The following values are all machine-learning estimates of the named functional's results, rather than calculations or measurements. Some random noise has been added.

Going by surrogate HSE, the interstitial trapping energy (energy before capture minus energy after, neutral charge states throughout) for a single manganese interstitial held at a vacancy with one P on neighbouring lattice sites in diamond-cubic germanium (Fd-3m) should be 3.79 eV.
The binding energy (positive if they attract) (between neutral defects) for the Li_Ge–Ru_i pair in zinc-blende SiGe (atomically ordered alloy), according to surrogate HSE, is 2.66 eV.
What does surrogate HSE give for the neutral-interstitial binding energy of the Mo_i defect held at the SeV cluster in Si? 3.1 eV.
The surrogate HSE prediction for the vacancy-dopant cluster binding energy (amount by which the neutral cluster lies below all its isolated neutral parts) of a vacant site bordered by two Ge and two Se in substitutional positions in diamond cubic silicon is 5.96 eV.
Within the surrogate HSE approximation, the pairing energy (energy released on pairing) for neutral defects for a complex of F on the Si site and Ta on the Ge site in zinc blende Si₀.₅Ge₀.₅ (ordered alloy phase) takes the value 2.6 eV.
The total cluster binding energy that surrogate HSE assigns to a single Bi2Sn2V defect in diamond-cubic germanium (remark: all defects neutral) is 4.1 eV.
The surrogate HSE data give the trap binding energy (last interstitial only, all species neutral, positive if trapped) for diamond-cubic Ge containing an interstitial cobalt atom attached to a single Si2V defect as about 4.4 eV.
